Rough figures, taken from calculations and perturbed at random.

We consider K migration by the interstitial mechanism in Y3Al5O12 (Ia-3d, garnet, charge +1) (remark: 1 of the search's elastic bands or relaxations gave no result, which could hide a lower path), for which the approximate r²SCAN three-dimensional migration energy is about 0.8 eV.
For the three-dimensional migration energy for N migration by the interstitial mechanism in MgO (Fm-3m, rock-salt, charge -1), the approximate HSE value is about 1.7 eV.
With approximate r²SCAN, the three-dimensional migration energy for migration of the Cl interstitial in AlN (P6_3mc, wurtzite, q = +1) is about 1.09 eV.
When H migration by the interstitial mechanism in MgO (Fm-3m, rock-salt, charge +1) is treated with approximate HSE, the three-dimensional migration energy is about 0.06 eV.
According to approximate r²SCAN, the ΔE_m for migration in the (0 0 1) plane for migration of the Br interstitial in La2O3 (P-3m1, hexagonal, q = -1) equals about 0.7 eV.
Approximate HSE puts the three-dimensional migration energy for Mg-vacancy-assisted migration of Mg-site Cd in MgO (Fm-3m, rock-salt, q = -2) at 1.63 eV.
The approximate r²SCAN result for the three-dimensional migration energy of migration of the Hf interstitial in Y3Al5O12 (Ia-3d, garnet, q = +4) (remark: r2SCAN's barrier changed by -0.31 eV from the smaller supercell to the larger, so it may not be converged in the cell's size; In r2SCAN a form with the displaced host atom further from the guest, or the host further rearranged, lies up to 0.2 eV below the lowest compact form) is 1.91 eV.
Based on approximate r²SCAN, the three-dimensional migration energy for Mo-vacancy-assisted migration of Mo-site Cr in Mo (Im-3m, bcc) is estimated at 1.1 eV.
Estimated barrier to migration in the [0 0 1] direction for migration of the Be interstitial in HfO2 (P2_1/c, monoclinic, q = +2) (approximate HSE): about 0.4 eV.
With approximate r²SCAN, the three-dimensional migration energy for Ga-vacancy-assisted migration of Ga-site Be in GaSb (F-43m, zinc-blende, q = -4) (remark: The guest and the vacancy have formal charges of one sign, so they may repel, and be kept together only by the definition) is about 2.07 eV.
Method: approximate r²SCAN; property: barrier to migration in the [0 0 1] direction; structure: H migration by the interstitial mechanism in ZrSiO4 (I41/amd, zircon-type, charge +1); value: about 0.4 eV.
Estimated ΔE_m for migration in the (0 0 1) plane for migration of the P interstitial in BN (P6_3/mmc, hexagonal, q = +1, unpaired electrons: 2) (approximate HSE): 0.0 eV.
